rhombohedral F12OTl2Zr3 (R-3m); ML-HSE06; predicted band-gap energy 6.03 eV
monolayer PdS2 on Ni(100); ML-r2SCAN+rVV10; ideal work of separation (unrelaxed) 2.70 J/m²
orthorhombic copper zinc germanium sulfide (Cu2ZnGeS4) (Pmn21), point defect Sn_i; an ML model of the study of a defect (r2SCAN, against HSE06's band edges) (remark: further charges may be stable); ΔH_f of the defect at E_F = E_VBM + E_g/2 in its most favorable growth limit 3.55 eV
Np2ZnSiTe4 (I-42m), (110) surface; ML-RPBE; ΔE_O (RPBE) -1.11 eV
cubic Na2O6PaTa (Fm-3m); ML-r2SCAN; m_e* 7.1 m_0
β-Al1.25In0.5Ga0.25O3/β-Ga0.5Al1.5O3 heterojunction on a (−201) β-Al0.5Ga1.5O3 substrate; an ML model of a dielectric-dependent hybrid with spin–orbit coupling (remark: this method failed a lab check); valence band lineup (β-Al1.25In0.5Ga0.25O3 measured from β-Al1.5Ga0.5O3) 0.56 eV
InP/InSb0.25As0.75 heterojunction on a (110) Ge substrate; ML-HSE06 with spin–orbit coupling (remark: this method failed a lab check); conduction band lineup (InAs0.75Sb0.25 measured from InP) -0.51 eV
trigonal Ca3In2Pd7Y2 (0001) (P-3m1); ML-r2SCAN; work function Φ 2.86 eV
tetragonal hafnium (Hf) (I4/mmm), dilute Cu dopant; ML-r2SCAN; enthalpy of solution from the pure element 0.54 eV
Y(0001) on TaN(11−20) (ε-TaN structure); ML-r2SCAN+rVV10 (remark: this method failed a lab check); work of interfacial separation per unit area 3.27 J/m²
Ge24Sb18Te12Se46 glass; ML-r2SCAN+rVV10 (remark: a learned potential made the glass); formation energy E_f -0.12 eV per atom
(SiO2)0.969(In2O3)0.031 glass; an ML model of a learned potential; volumetric mass density 2.31 g/cc
triclinic BaO12Se2SrV2 (P-1); ML-r2SCAN+U; K_0 61 GPa
hexagonal zirconium (Zr) (P63/mmc), (0001)-oriented surface; ML-r2SCAN; ΔE_H* (r2SCAN) -1.22 eV
cubic CNb3Si2 (520) (P4132); ML-r2SCAN; DFT-r2SCAN CH3 adsorption energy -0.24 eV
bilayer Ta2PdTe6; ML-r2SCAN+rVV10 (remark: this method failed a lab check); separation work 0.352 J/m²
triclinic Ga2Mg6Pt6Y (100) (P1); an ML model of the study of adsorption in HSE06+D4 (starting from r2SCAN's structures); E_ads(F) from HSE06+D4 -2.15 eV
fcc aluminum, dilute Cu dopant; ML-r2SCAN; enthalpy of solution from the pure element -0.09 eV
orthorhombic Cu2La3N4Sr (Amm2); ML-r2SCAN; predicted band-gap energy 0.00 eV
largely disordered SnSi on amorphous HfO2; ML-r2SCAN (remark: a learned potential made the glass); work of separation W_sep without relaxation 1.41 J/m²
rhombohedral AsMoS (R3m); ML-r2SCAN+rVV10 (remark: without LO-TO splitting); ω_max(Γ) 418 1/cm
orthorhombic Au2Ca7Ga5Zn (Cmcm); ML-r2SCAN; Drude plasma energy ħΩ_p 2.90 eV
Cd2Pd3O8 (R-3m); ML-HSE06; ε_∞ 6.23
Tc4FeGe (Cmmm); ML-r2SCAN; shear modulus G 115 GPa